Estimated by a model fitted to DFT

cubic calcium difluoride, nickel-manganese pair (Ni_{i}–Mn_{Ca}) | surrogate DFT-HSE06 (remark: shallow levels aren't counted) | E(+/0) - E_VBM 5.17 eV
beta-gallium sesquioxide (C2/m), nitrogen-zinc pair (N_{i}–Zn_{Ga}) | estimated DFT-HSE06 | pair binding energy (energy cost of separating the pair) for neutral pair from neutral constituents 2.15 eV
wurtzite GaN (P63mc), Cd on Ga's site next to Ti on Ga's site | ML-estimated DFT-HSE06 | pair binding energy (energy cost of separating the pair) for neutral pair from neutral constituents 3.05 eV
θ-aluminum(III) oxide (C2/m), lithium–vacancy pair moving on the aluminum sublattice, q=-5 | ML-estimated DFT-HSE06 | migration barrier 2.15 eV
cubic indium monophosphide (F-43m), scandium-oxygen pair (Sc_{In}–O_{P}) | ML-predicted DFT-HSE06 | pair binding energy (energy cost of separating the pair) for (O_{P}-Sc_{In})⁰ formed from O_{P}⁰ + Sc_{In}⁰ 0.4 eV
antiferrodistortive strontium titanium trioxide, iron-lanthanum pair (Fe_{i}–La_{Sr}) | ML-DFT-HSE06 | pair binding energy (energy cost of separating the pair) for (La_{Sr}-Fe_{i})³⁺ formed from La_{Sr}⁺ + Fe_{i}²⁺ -0.07 eV
α-quartz SiO2 (P3221), Ga on Si's site next to interstitial C | surrogate DFT-HSE06 (remark: shallow levels aren't counted) | E(-/3-) - E_VBM 6.53 eV
cubic cadmium(II) telluride, tantalum-tin pair (Ta_{Cd}–Sn_{Cd}) | ML-estimated DFT-HSE06 | pair binding energy (energy cost of separating the pair) for (Sn_{Cd}-Ta_{Cd})³⁺ formed from Sn_{Cd}²⁺ + Ta_{Cd}⁺ -0.42 eV
monoclinic HfO2 (P21/c), N on O's site next to Sn on Hf's site | ML-predicted DFT-HSE06 | pair binding energy (energy cost of separating the pair) for (N_{O}-Sn_{Hf})³⁺ formed from N_{O}³⁺ + Sn_{Hf}⁰ 0.59 eV
CuAu-I ordered InGaAs2, sodium-germanium pair (Na_{i}–Ge_{In}), an ordered alloy | estimated DFT-HSE06 | pair binding energy (energy cost of separating the pair) for (Ge_{In}-Na_{i})⁰ formed from Ge_{In}⁺ + Na_{i}⁺ + 2 e⁻ -0.34 eV
A-type lanthanum sesquioxide, strontium-phosphorus pair (Sr_{La}–P_{La}) | ML-DFT-HSE06 | pair binding energy (energy cost of separating the pair) for (P_{La}-Sr_{La})³⁻ formed from P_{La}²⁻ + Sr_{La}⁻ 0.02 eV
cubic scandium sesquioxide, potassium-boron pair (K_{i}–B_{Sc}) | surrogate DFT-HSE06 | pair binding energy (energy cost of separating the pair) for neutral pair from neutral constituents 1.44 eV